## K2SbCl3F2 (space group C2/m)
ML-r2SCAN results
band gap Eg neglecting spin-orbit coupling (r2SCAN): 3.67 eV

## KSr₂InBr₆ (space group R3, rhombohedral)
ML-r2SCAN results
band gap Eg neglecting spin-orbit coupling (r2SCAN): 3.80 eV

## Cs2PtCl4 (space group P4/mmm)
ML-r2SCAN results
band gap Eg neglecting spin-orbit coupling (r2SCAN): 2.23 eV

## PbGa2Br4 (space group Cmmm)
ML-r2SCAN results
band gap Eg neglecting spin-orbit coupling (r2SCAN): 1.41 eV

## CaAl₂Te₄ (space group R3̄m, rhombohedral)
ML-r2SCAN results
band gap Eg neglecting spin-orbit coupling (r2SCAN): 0.82 eV

## NaCa2AsO (space group P4/mmm)
ML-r2SCAN results
band gap Eg neglecting spin-orbit coupling (r2SCAN): 1.23 eV

## Sr2AlGeP (space group P21/m)
ML-r2SCAN results
band gap Eg neglecting spin-orbit coupling (r2SCAN): 0.44 eV

## Sr₂MgS₃ (space group P3̄m1, trigonal)
ML-r2SCAN results
band gap Eg neglecting spin-orbit coupling (r2SCAN): 2.96 eV

## Rb₃NpTl₂Pb₂S₇ (space group C2/m, monoclinic)
ML-r2SCAN results
band gap Eg neglecting spin-orbit coupling (r2SCAN): 0.81 eV

## PbB10N2H8Br2 (space group C2/m)
ML-r2SCAN results
band gap Eg neglecting spin-orbit coupling (r2SCAN): 3.65 eV

## NaHf3GeS2O6 (space group P-3m1)
ML-r2SCAN results
band gap Eg neglecting spin-orbit coupling (r2SCAN): 1.58 eV

## RbScF4 (space group P21/c)
ML-r2SCAN results
band gap Eg neglecting spin-orbit coupling (r2SCAN): 7.20 eV

## CdAl4O6F2 (space group P-1)
ML-r2SCAN results
band gap Eg neglecting spin-orbit coupling (r2SCAN): 4.14 eV

## NaBC₄O₄ (space group P4̄3m, cubic)
ML-r2SCAN results
band gap Eg neglecting spin-orbit coupling (r2SCAN): 4.34 eV

## CaTi₂TeO₈ (space group C2, monoclinic)
ML-r2SCAN results
band gap Eg neglecting spin-orbit coupling (r2SCAN): 2.70 eV

## Li₃LaI₆ (space group C2, monoclinic)
ML-r2SCAN results
band gap Eg neglecting spin-orbit coupling (r2SCAN): 3.34 eV